At the ML-HSE06 hybrid DFT level, tetragonal OsTl2Br6 (space group I4/mmm) shows a predicted band gap of 1.27 eV.
At the ML-r2SCAN meta-GGA level, the Ir–Sr antisite pair in orthorhombic IrSr3 (space group Amm2) (charge: 0) shows an energy to exchange two nearby atoms of 3.78 eV.
At the ML-r2SCAN meta-GGA level, hexagonal GaFeTc4B2(0001) (space group P-6m2) shows a surface energy of 2.32 J/m2.
At the ML-r²SCAN+rVV10 level, Fm-3m LiI(100) on P-31m PbSb2O6(10-11) (remark: this method failed a lab check) shows a work of separation of 0.67 J/m².
At the ML-r²SCAN and r²SCAN+rVV10 level, cubic Ge2SnCl6 (space group Fm-3m) shows an electronic permittivity of 4.58.
At the ML-r2SCAN meta-GGA level, triclinic V3Tl3Sr2O14 (space group P-1) shows an electron effective mass of 0.84 m_e.
According to ML-HSE06 hybrid DFT, triclinic Cr2O7P (space group P1) has a predicted band gap of 1.90 eV.
According to ML-HSE06 hybrid DFT, orthorhombic PbK2O3 (space group Cmc21) has a predicted band gap of 2.76 eV.
At the ML-r2SCAN meta-GGA level, PtAl2/Si(100), with S segregation shows an interface energy of 0.85 J/m².
At the ML-r2SCAN meta-GGA level, monoclinic Sn2Fe3Tm (space group C2/m) shows a shear modulus of 41.4 GPa.
At the ML-r2SCAN meta-GGA level, rhombohedral TmNd3O6 (space group R-3) shows a static dielectric constant of 13.5.
At the ML-r2SCAN meta-GGA level, orthorhombic CdMg2SeS2 (space group Cmc21) shows a shear modulus of 18.3 GPa.
At the ML-r²SCAN with HSE06 band edges level, N_S in tetragonal GeS2 (space group I-42d) (at the allowed chemical potentials that minimize its formation energy) (remark: further charges may be stable) shows a formation energy with Fermi level in mid gap of 2.34 eV.
According to ML-r²SCAN with HSE06 band edges, WB2/H-terminated diamond(110) (remark: this method failed a lab check) has an electron barrier of 4.91 eV.
At the ML-r²SCAN+rVV10 level, Rb4TeI2 (space group Cmmm) shows a formation energy of -1.38 eV/atom.
At the ML-HSE06 with spin–orbit coupling level, the AlSb0.875As0.125/AlSb0.9375As0.0625 heterojunction on a (001) InP substrate (remark: this method failed a lab check) shows a hole barrier from the first layer into the second of -0.05 eV.